titanium dioxide (100) (P4_2/mnm) with a tin telluride (100) (Fm-3m) overlayer, coincidence cell 2 by ML-r2SCAN+rVV10 with HSE06 band edges → VBO (film − the substrate) 3.4 eV
tin dioxide (100) (P4_2/mnm) with a rubidium hydride (110) (Fm-3m) overlayer by ML-r2SCAN+rVV10 with HSE06 band edges → VBO (film − the substrate) 2.2 eV
silicon(110) (Fd-3m) with a hafnium trisulfide (001) (P2_1/m) overlayer, coincidence cell 4 by ML-r2SCAN+rVV10 with HSE06 band edges → VBO (film − the substrate) -0.7 eV
silver metasilicate (011) (P2_12_12_1) with an aluminum arsenide (110) (F-43m) overlayer by ML-r2SCAN+rVV10 with HSE06 band edges → VBO (film − the substrate) 1.1 eV
Cu2CdSnTe4(001) (I-42m) with a gallium oxide (100) (C2/m) overlayer by ML-r2SCAN+rVV10 with HSE06 band edges → VBO (film − the substrate) -3.3 eV
Lu2WO6(001) (P2/c) with a gallium oxide (0001) (R-3c) overlayer by ML-r2SCAN+rVV10 with HSE06 band edges → VBO (film − the substrate) 0.1 eV
ScNiBi(110) (F-43m) with a GeAsSe(001) (Pnna) overlayer by ML-r2SCAN+rVV10 with HSE06 band edges → VBO (film − the substrate) -1.4 eV
germanium(100) (Fd-3m) with a cadmium bromide (0001) (P6_3mc) [4H polytype] overlayer by ML-r2SCAN+rVV10 with HSE06 band edges → VBO (film − the substrate) -3.5 eV
Ca4Bi2O(001) (I4/mmm) with a lanthanum copper oxysulfide (102) (P4/nmm) overlayer, coincidence cell 2 by ML-r2SCAN+rVV10 with HSE06 band edges → VBO (film − the substrate) -1.6 eV
gallium oxide (100) (C2/m) with a strontium fluoride (110) (Fm-3m) overlayer, coincidence cell 2 by ML-r2SCAN+rVV10 with HSE06 band edges → VBO (film − the substrate) -2.0 eV
I-42d CdSnAs2(110) on R-3m B(01-12) by ML-r2SCAN+rVV10 with HSE06 band edges → VBO (film − the substrate) -0.1 eV
strontium titanate (110) (Pm-3m) with a sodium bromide (100) (Fm-3m) overlayer by ML-r2SCAN+rVV10 with HSE06 band edges → VBO (film − the substrate) 0.1 eV
platinum tetrafluoride (110) (Fdd2) with a chromium tribromide (0001) (R-3) overlayer by ML-r2SCAN+rVV10 with HSE06 band edges → VBO (film − the substrate) 1.2 eV
ceria(111) (Fm-3m) with a gallium oxide (01-12) (R-3c) overlayer by ML-r2SCAN+rVV10 with HSE06 band edges → VBO (film − the substrate) -0.2 eV
zinc hexafluorostannate (01-12) (R-3) with a lithium fluoride (100) (Fm-3m) overlayer by ML-r2SCAN+rVV10 with HSE06 band edges → VBO (film − the substrate) 2.4 eV
indium arsenide (110) (F-43m) with a lithium niobite (0001) (P6_3/mmc) overlayer by ML-r2SCAN+rVV10 with HSE06 band edges → VBO (film − the substrate) 0.7 eV
calcium scandate (001) (Pnma) with a CuScS2(11-20) (P3m1) overlayer, coincidence cell 2 by ML-r2SCAN+rVV10 with HSE06 band edges → VBO (film − the substrate) 2.5 eV
manganese titanate (10-14) (R-3) with a zinc selenide (100) (F-43m) overlayer by ML-r2SCAN+rVV10 with HSE06 band edges → VBO (film − the substrate) 1.3 eV
sodium selenide (110) (Fm-3m) with a calcium telluride (100) (Fm-3m) overlayer by ML-r2SCAN+rVV10 with HSE06 band edges → VBO (film − the substrate) 1.1 eV
scandium nitride (100) (Fm-3m) with a Ba2NF(10-14) (R-3m) overlayer by ML-r2SCAN+rVV10 with HSE06 band edges → VBO (film − the substrate) -0.5 eV
strontium titanate (100) (Pm-3m) with a lead iodide (0001) (P6_3mc) [4H polytype] overlayer by ML-r2SCAN+rVV10 with HSE06 band edges → VBO (film − the substrate) 0.2 eV
bismuth vanadate (010) (C2/c) with a hafnium oxide (110) (Pca2_1) overlayer by ML-r2SCAN+rVV10 with HSE06 band edges → VBO (film − the substrate) -0.4 eV
silver metagermanate (010) (P2_12_12_1) with a tin dioxide (110) (P4_2/mnm) overlayer, coincidence cell 2 by ML-r2SCAN+rVV10 with HSE06 band edges → VBO (film − the substrate) -1.9 eV
Ba2ZnO3(010) (C2/c) with a ruthenium diphosphide (001) (Pnnm) overlayer by ML-r2SCAN+rVV10 with HSE06 band edges → VBO (film − the substrate) 1.3 eV
copper indium diselenide (101) (I-42d) with a Li2AgSb(110) (F-43m) overlayer by ML-r2SCAN+rVV10 with HSE06 band edges → VBO (film − the substrate) 1.1 eV
R-3m NaErS2(0001) on I41/amd TbVO4(100) by ML-r2SCAN+rVV10 with HSE06 band edges (remark: 4f levels left out) → VBO (film − the substrate) 3.7 eV
silicon(110) (Fd-3m) with a praseodymium oxyiodide (001) (P4/nmm) overlayer, coincidence cell 4 by ML-r2SCAN+rVV10 with HSE06 band edges (remark: 4f levels left out) → VBO (film − the substrate) -1.7 eV
gadolinium stannate (110) (Fd-3m) with a zinc telluride (110) (F-43m) overlayer by ML-r2SCAN+rVV10 with HSE06 band edges (remark: 4f levels left out) → VBO (film − the substrate) 2.5 eV
lithium iodide (100) (Fm-3m) with a NaHoS2(0001) (R-3m) overlayer by ML-r2SCAN+rVV10 with HSE06 band edges (remark: 4f levels left out) → VBO (film − the substrate) 1.2 eV
GST(0001) (P-3m1) with an AgScO2(0001) (R-3m) overlayer by ML-r2SCAN+rVV10 with HSE06 band edges → VBO (film − the substrate) -0.4 eV
F-43m GaAs(110) on P-3m1 TiS2(0001) by ML-r2SCAN+rVV10 with HSE06 band edges → VBO (film − the substrate) 0.2 eV
Immm Rb2PtS2(011) on Pnma YScO3(110) by ML-r2SCAN+rVV10 with HSE06 band edges → VBO (film − the substrate) 1.8 eV